Crystal  Space group  Functional  Imaginary part of the interband dielectric function at 1.5 eV
Nb2VPt9  P4/mmm  ML-r2SCAN  34
In2Ag5Mg2  Amm2, no. 38  ML-r2SCAN  27
Ni3GaCr11V3Sr36  Cc, no. 9  ML-r2SCAN  17
Pd2YGeSi  I4mm, no. 107  ML-r2SCAN  15
PdLiCa  Pnma, no. 62  ML-r2SCAN  18
Mg5AuGa2  Pbam  ML-r2SCAN  34
Al15AuCu4Sc5  I4mm, no. 107  ML-r2SCAN  33
ZnMnW6  Pm-3, no. 200  ML-r2SCAN  41
Sn2Ni3La  P-62m, no. 189  ML-r2SCAN  21
GaRh3Ti4  P-3m1, no. 164  ML-r2SCAN  26
Al4NiY2B4  Cm, no. 8  ML-r2SCAN  22
Pt4Bi4MgCa3  C2, no. 5  ML-r²SCAN+rVV10  18
Zn8TaRu2  Cmmm, no. 65  ML-r2SCAN  25
Ba6Au2Si  Immm  ML-r2SCAN  15
Pd3Ir15La12Ca2Sr8  Cm, no. 8  ML-r2SCAN  21
HBiSn2S4  P2/m, no. 10  ML-r2SCAN  10
Sn4Zr2VSi4  Immm, no. 71  ML-r2SCAN  29
Rh7PdIn4Nb4  R-3, no. 148  ML-r2SCAN  28
HfSc6Si2Au4  R3m, no. 160  ML-r2SCAN  21
Bi2Sn3Y12Te9S6  P-3m1, no. 164  ML-r²SCAN+rVV10  6
Sc4Mn5Cu  P4/mmm  ML-r2SCAN  18
Sr4Pd3Pt  Pmm2  ML-r2SCAN  16
Ir3Sc4Si  R-3m, no. 166  ML-r2SCAN  23
YMg3Cu4Si8Ag4  P-6m2, no. 187  ML-r2SCAN  24